Learned estimates of DFT results (not first-principles results)

formula  method  remark  result
GaAs0.6875Sb0.3125/Al0.25Ga0.75As on Ge(110)  ML-HSE06+SOC  this method failed a lab check  band offset CBM(Al0.25Ga0.75As) − CBM(GaAs0.6875Sb0.3125) 0.10 eV
In0.6875Al0.0625Ga0.25P0.625Sb0.375/In0.75Al0.125Ga0.125As0.8125Sb0.1875 interface (substrate: InP(001))  ML-HSE06+SOC  this method failed a lab check  band offset CBM(In0.75Al0.125Ga0.125As0.8125Sb0.1875) − CBM(In0.6875Al0.0625Ga0.25P0.625Sb0.375) -0.38 eV
GaSb/GaP interface (substrate: InP(001))  ML-HSE06+SOC  this method failed a lab check  band offset CBM(GaP) − CBM(GaSb) -0.51 eV
Al0.9375Ga0.0625As0.6875P0.3125/In0.125Al0.875As0.4375P0.5625 interface (substrate: AlAs0.3125P0.6875(001))  ML-HSE06+SOC  this method failed a lab check  band offset CBM(In0.125Al0.875As0.4375P0.5625) − CBM(Al0.9375Ga0.0625As0.6875P0.3125) -0.02 eV
Al0.1875Ga0.8125As0.125Sb0.875/In0.125Al0.75Ga0.125As interface (substrate: Zn0.6875Mg0.3125S(001))  ML-HSE06+SOC  this method failed a lab check  band offset CBM(In0.125Al0.75Ga0.125As) − CBM(Al0.1875Ga0.8125As0.125Sb0.875) -0.01 eV
In0.375Al0.625As0.5625Sb0.4375/AlAs interface (substrate: GaSb(001))  ML-HSE06+SOC  this method failed a lab check  band offset CBM(AlAs) − CBM(In0.375Al0.625As0.5625Sb0.4375) -0.21 eV
GaSb/Hg0.5625Zn0.4375S0.6875Se0.3125 interface (substrate: InP(110))  ML-HSE06+SOC  this method failed a lab check  band offset CBM(Hg0.5625Zn0.4375S0.6875Se0.3125) − CBM(GaSb) -0.96 eV
In0.375Ga0.625As/In0.125Al0.3125Ga0.5625As0.5625Sb0.4375 interface (substrate: GaAs(001))  ML-HSE06+SOC  this method failed a lab check  band offset CBM(In0.125Al0.3125Ga0.5625As0.5625Sb0.4375) − CBM(In0.375Ga0.625As) 0.60 eV
Hg0.1875Cd0.8125Se/AlAs0.0625Sb0.9375 on InAs(001)  ML-HSE06+SOC  this method failed a lab check  band offset CBM(AlAs0.0625Sb0.9375) − CBM(Hg0.1875Cd0.8125Se) 1.43 eV
In0.125Al0.875As/In0.25Ga0.75As interface (substrate: GaAs(110))  ML-HSE06+SOC  this method failed a lab check  band offset CBM(In0.25Ga0.75As) − CBM(In0.125Al0.875As) -0.30 eV
Zn0.75Mg0.25Se/In0.375Al0.625As0.4375P0.5625 interface (substrate: MgS0.3125Se0.6875(001))  ML-HSE06+SOC  this method failed a lab check  band offset CBM(In0.375Al0.625As0.4375P0.5625) − CBM(Zn0.75Mg0.25Se) 0.13 eV
In0.125Ga0.875As0.3125Sb0.6875/In0.125Al0.875As0.625Sb0.375 on GaSb(001)  ML-HSE06+SOC  this method failed a lab check  band offset CBM(In0.125Al0.875As0.625Sb0.375) − CBM(In0.125Ga0.875As0.3125Sb0.6875) 0.54 eV